All values below are estimates from a machine-learned model of what the named method would give, not calculations or measurements. Some random noise has been added.

Entry for the Rh (001)/O-terminated PdCoO2 (0001) interface with 0.55 ML of H (remark: this method has passed no lab check, and failed one on pairs that react): surrogate r2SCAN+rVV10 relaxed interfacial work of separation = about 1.3 J m⁻².
Surrogate r2SCAN impurity-modified work of separation for LaScO3 (100) coated with Zn (0001), with H at a coverage of 1/4 ML at the boundary (remark: not checked against measurements): 0.64 J m⁻².
In surrogate r2SCAN, the interfacial dopant segregation energy associated with S on the Si sublattice at the Ti2In5 (relaxed from COD 7222709)/Si (100) interface (remark: an idealized interface) is -2.9 eV.
The short answer is that the surrogate r2SCAN relaxed work of separation (cost per unit area of detaching the film, with the impurity on the more favourable face) for O-terminated PdCoO2 (0001) covered first with H at an areal density of 7.3 nm^-2 and then with Rh (001) (remark: not checked against measurements) is about 0.8 J m⁻².
With the surrogate r2SCAN functional, the segregation energy (dopant energy at the best interface site minus that inside the semiconductor) for interstitial Na at the interface of Si (110) with an overlayer of PdSn3 (remark: an idealized interface) works out to about -1.3 eV.
The interfacial segregation energy (energy at the preferred interface site, taking the semiconductor interior as zero) for the S_i defect placed at the Si0.7Ge0.3O2-on-Si (100) interface (remark: an idealized interface; a learned potential made the glass), according to surrogate r2SCAN, is -1.6 eV.
For the segregation energy (minimum dopant energy over interface sites minus its energy within the semiconductor) for a single H interstitial at an interface site in the Pd/Si (100) stack (remark: an idealized interface), the surrogate r2SCAN value is -1.1 eV.
With surrogate HSE06, the binding energy E_b for neutral pair from neutral constituents (positive = bound) for the Li-Sc pair (LiGa–ScGa) in monoclinic gallia is 0.7 eV.
As for the Cu (111)/baddeleyite-structured HfO2 (-111) junction incorporating 4.6 atoms/nm² of Cl (remark: not checked against measurements), the relaxed film-substrate work of separation with surrogate r2SCAN comes out at 0.5 J m⁻².
[surrogate HSE06] The binding energy (positive if they attract) (between neutral defects) for Si on O's site next to interstitial Nb in ceria (CeO2) (Fm-3m) is 0.94 eV.
Within the surrogate r2SCAN approximation, the impurity-modified work of separation for an interface holding 8.4 Cl atoms per square nanometre between Os (0001) and rutile-structured GeO2 (110) (remark: not checked against measurements) takes the value about 0.08 J m⁻².
Surrogate HSE06 | an As-for-Be substitution neighboring Pd in an interstitial position in wurtzite beryllium oxide (P6_3mc, #186) | association energy for neutral pair from neutral constituents (energy released on pairing) | 2.94 eV
System: interstitial Fe at the interface between HfZn2 (relaxed from COD 7221109) and Si (100) (remark: an idealized interface); functional: surrogate r2SCAN; interface segregation energy (referenced to the dopant inside the semiconductor, negative if the best interface site attracts it): -2.2 eV.
The surrogate HSE06 number for the E_bind for neutral pair from neutral constituents (> 0 is attractive) of the complex formed by interstitial sodium and tellurium on the carbon site (Na_i–Te_C) in 4H-SiC is about 0.49 eV.
We report the surrogate HSE06 interstitial trapping energy for interstitial Cr trapped by a complex of one vacancy and four In on adjoining lattice sites in diamond-cubic Ge (Fd-3m) (remark: all defects neutral) as about 1.9 eV.
If you need the binding energy Eb (positive means attraction) for neutral defects for the As–Sr complex (AsGe–SrGe) in diamond-cubic Ge (#227), surrogate HSE06 gives 1.90 eV.
The E_bind (neutral defects, positive means attraction) obtained with surrogate HSE06 for Sn incorporated on the Si sublattice complexed with a Co interstitial defect in zinc blende Si₀.₅Ge₀.₅ (ordered mixed crystal) is 0.4 eV.
